According to ML-r2SCAN, the sodium lead scandium fluoride NaPbScF6 (#163) has a cohesive energy (E_coh) of 4.87 eV per atom.

At the ML-r2SCAN level, GeVTe6 (#5) shows a cohesive energy (E_coh) of 2.93 eV per atom.